A fitted model's guesses for real and hypothetical materials

| crystal | space group | system | theory | remark | result |
|---|---|---|---|---|---|
| Sn–Si–Te glass (31 at.% Sn, 14 at.% Si and 55 at.% Te) | - | - | ML-r²SCAN+rVV10 | a learned potential made the glass | per-atom formation energy -0.06 eV per atom |
| I4/mmm TiAl3(112) on P63mc ZnO(11-20) | - | - | ML-r²SCAN+rVV10 | this method failed a lab check | work of interfacial separation 2.21 J m⁻² |
| Co3Si | P63/mmc | (20-21) surface | ML-r2SCAN | - | γ_surf 1.94 J m⁻² |
| Ba2MgWO6(100) [Fm-3m] on a BaTiO3(100) [P4mm] substrate, lattice match 4 | - | - | ML-r²SCAN+rVV10 with HSE06 band edges | - | ΔE_v (film relative to the substrate) -0.52 eV |
| Sc2Ir5Co4 | Fmmm | - | ML-r2SCAN | - | plasma frequency ω_p 3.29 eV |
| Li8Be3ZnCl16 | P2/m | - | ML-r2SCAN | - | bulk modulus B 25.5 GPa |
| niobium germanium gallium oxide glass (Ge/(Nb+Ge+Ga) = 0.13, Ga/(Nb+Ge+Ga) = 0.11) | - | - | ML-r²SCAN+rVV10 | a learned potential made the glass | volumetric mass density 4.16 g cm⁻³ |
| Sn | I4_1/amd | single titanium impurity atom | ML-r2SCAN | - | solution enthalpy referenced to the pure solute element 0.63 eV |
| Ga–Ge–Te–Se glass (14 at.% Ga, 9 at.% Ge, 58 at.% Te and 19 at.% Se) | - | - | ML-r²SCAN with HSE06's shift | a learned potential made the glass; this method failed a lab check | predicted optical band gap E_g from the Tauc plot 0.73 eV |
| SrO2 | I4/mmm | - | ML-r2SCAN | - | static dielectric constant ε_0 12.1 |
| Y2AsSb | R3m | - | ML-r²SCAN+rVV10 | - | bulk modulus B 72 GPa |
| crystalline Ni3Nb/amorphous Al2O3 interface | - | - | ML-r2SCAN | a learned potential made the glass; this method failed a lab check | eWF 4.36 eV |
| (010) MgZn2Te3 surface | Cc | - | ML-RPBE | - | adsorption energy of atomic hydrogen at the GGA-RPBE level 1.59 eV |
| Th3B12N2 | I4/mmm | - | ML-r2SCAN | - | shear elastic modulus 118 GPa |
| KGaSiO4 | P31c | - | ML-HSE06 | - | predicted bandgap 5.86 eV |
| GaTiO3 | P-31m | cobalt on the titanium site | an ML model of the study of a defect (r²SCAN, against HSE06's band edges) | further charges may be stable | defect formation energy (DFE) with E_F at the center of the band gap, under defect-favoring growth conditions 1.45 eV |
| UTaGe | P4/nmm | - | ML-PBEsol | - | shear elastic modulus 50 GPa |
| Rb2Ta2Sn3S3O18 | Cmcm | - | ML-r²SCAN, quasi-harmonic to first order | - | mean linear thermal expansion coefficient at room temperature from r2SCAN 15.0 10⁻⁶/K |
| SiGe(110)–TaAl3 interface | - | - | ML-r2SCAN | - | interfacial energy 1.25 J m⁻² |
| amorphous Lu0.5Zr0.5O1.5N0.17 on 4H-SiC | - | - | ML-r²SCAN with hybrid band edges | a learned potential made the glass; this method failed a lab check | ΔE_c (insulator relative to the semiconductor) 0.17 eV |
| HfZrRhPd | F-43m | - | ML-r2SCAN | - | formation enthalpy -0.72 eV per atom |
| Li3PO4 | Pmn21 | - | ML-r2SCAN | - | high-frequency dielectric constant ε_∞ (r2SCAN) 2.44 |
| interface of Sr0.5Ba0.5TiO3 with Ag0.5Na0.5NbO3, (001) orientation, at the in-plane lattice constant of GdScO3 | - | - | an ML model of a dielectric-dependent hybrid + spin-orbit coupling | this method failed a lab check | ΔE_c (second layer relative to the first layer) -0.39 eV |
| RhIrS | P3m1 | - | ML-r²SCAN+rVV10 | - | predicted bandgap 0.00 eV |